Estimates, from a fitted model

Columns: ML-estimated characteristic Debye temperature [K]; ML-estimated heat of formation [eV/atom]
EuS0.9Se0.1 265, -2.45
F-43m Ga4LuPt 267, -0.64
Ca0.5Ni13.5As7 330, -0.35
Pnma Ca0.5Sr0.5Pd3P 229, -0.85
Ba2CuTe0.32W0.68O6 344, -2.40
Bi2Sn2Sr 156, -0.42
CoErSi3 437, -0.63
ZrZn3Cr2Se6O23 348, -1.48